Estimates from a network trained on simulations for known or invented materials (not first-principles results).

With ML-HSE06 + spin-orbit coupling, we obtain for In0.5Al0.5As0.4375P0.5625/In0.6875Ga0.3125As0.5P0.5 on Ge(110) (remark: this method failed a lab check) a valence band step from In0.6875Ga0.3125As0.5P0.5 to In0.5Al0.5As0.4375P0.5625 of -0.40 eV.
Calculations on InSb/In0.8125Al0.1875As0.6875Sb0.3125 on InAs(001) with ML-HSE06 + spin-orbit coupling (remark: this method failed a lab check) yield a valence band step from In0.8125Al0.1875As0.6875Sb0.3125 to InSb of 0.70 eV.
Calculations on Si0.0625Ge0.9375/Si0.34375Ge0.65625 on Ge0.9Sn0.1(001) with ML-HSE06 + spin-orbit coupling (remark: this method failed a lab check) yield a valence band step from Si0.34375Ge0.65625 to Si0.0625Ge0.9375 of 0.14 eV.
Calculations on GaAs0.5Sb0.5/Zn0.25Cd0.1875Mg0.5625Se on Ge(110) with ML-HSE06 + spin-orbit coupling (remark: this method failed a lab check) yield a valence band step from Zn0.25Cd0.1875Mg0.5625Se to GaAs0.5Sb0.5 of 1.93 eV.
Calculations on CdSe/AlxGa1−xSb (x = 0.625) on InP(110) with ML-HSE06 + spin-orbit coupling (remark: this method failed a lab check) yield a valence band step from Al0.625Ga0.375Sb to CdSe of -1.43 eV.
With ML-HSE06 + spin-orbit coupling, we obtain for InxAl1−xP (x = 0.8125)/AlP1−xSbx (x = 0.5625) on InP(001) (remark: this method failed a lab check) a valence band step from AlP0.4375Sb0.5625 to In0.8125Al0.1875P of -0.45 eV.
With ML-HSE06 + spin-orbit coupling, we obtain for InxGa1−xN (x = 0.3125)/InxAl1−xN (x = 0.0625) on Al0.1875Ga0.8125N(0001) (remark: this method failed a lab check) a valence band step from In0.0625Al0.9375N to In0.3125Ga0.6875N of 0.96 eV.
With ML-HSE06 + spin-orbit coupling, we obtain for InxAl1−xAs (x = 0.5)/Al0.5625Ga0.4375As0.375P0.625 on Cd0.4375Mg0.5625S(001) (remark: this method failed a lab check) a valence band step from Al0.5625Ga0.4375As0.375P0.625 to In0.5Al0.5As of 0.24 eV.
With ML-HSE06 + spin-orbit coupling, we obtain for InP/In0.6875Al0.3125As0.5P0.5 on InP(001) (remark: this method failed a lab check) a valence band step from In0.6875Al0.3125As0.5P0.5 to InP of -0.10 eV.
Calculations on AlAs1−xPx (x = 0.25)/AlxGa1−xP (x = 0.1875) on Al0.25Ga0.75P(001) with ML-HSE06 + spin-orbit coupling (remark: this method failed a lab check) yield a valence band step from Al0.1875Ga0.8125P to AlAs0.75P0.25 of 0.09 eV.
Calculations on In0.625Ga0.375P0.625Sb0.375/Cd0.8125Mg0.1875S0.875Te0.125 on InP(001) with ML-HSE06 + spin-orbit coupling (remark: this method failed a lab check) yield a valence band step from Cd0.8125Mg0.1875S0.875Te0.125 to In0.625Ga0.375P0.625Sb0.375 of 1.30 eV.
With ML-HSE06 + spin-orbit coupling, we obtain for InAs/In0.25Al0.75As0.625Sb0.375 on GaSb(001) (remark: this method failed a lab check) a valence band step from In0.25Al0.75As0.625Sb0.375 to InAs of -0.08 eV.
With ML-HSE06 + spin-orbit coupling, we obtain for InxGa1−xAs (x = 0.4375)/InxAl1−xAs (x = 0.6875) on In0.375Al0.625As(001) (remark: this method failed a lab check) a valence band step from In0.6875Al0.3125As to In0.4375Ga0.5625As of 0.08 eV.
With ML-HSE06 + spin-orbit coupling, we obtain for InSb/GaAs1−xSbx (x = 0.8125) on GaSb(001) (remark: this method failed a lab check) a valence band step from GaAs0.1875Sb0.8125 to InSb of 0.33 eV.
With ML-HSE06 + spin-orbit coupling, we obtain for GaAs1−xPx (x = 0.125)/Al0.375Ga0.625As0.625P0.375 on InP(001) (remark: this method failed a lab check) a valence band step from Al0.375Ga0.625As0.625P0.375 to GaAs0.875P0.125 of 0.26 eV.
Calculations on In0.375Al0.5625Ga0.0625N/GaN on GaN(10−10) with ML-HSE06 + spin-orbit coupling (remark: this method failed a lab check) yield a valence band step from GaN to In0.375Al0.5625Ga0.0625N of 0.05 eV.